Please note that all values here are machine-learned estimates of the indicated method's results, not actual calculations or measurements. Some random noise has been added.

The predicted best-site segregation energy for N occupying one Si site in the interfacial region of VRh3 (relaxed from COD 1523066)/SiGe (001) (remark: an idealized interface), using surrogate r2SCAN meta-GGA, is -1.5 eV.
For VN on Si (110) with Sb occupying one Si site at the interface (remark: an idealized interface), the surrogate r2SCAN meta-GGA segregation energy (best interface site versus semiconductor bulk, negative values favour pile-up) is -0.6 eV.
Entry for LaOCl (001) (matlockite structure) coated with Nb (110), with C at 13.4 atoms per nm² at the boundary (remark: not checked against measurements): surrogate r2SCAN meta-GGA interfacial work of separation (both surfaces relaxed, impurity retained by the one that binds it more strongly) = about 0.4 J/m^2.
The surrogate r2SCAN meta-GGA data give the best-site segregation energy (interface minus semiconductor interior) for interstitial vanadium at the junction of Pt and Ge (001) (remark: an idealized interface) as -2.56 eV.
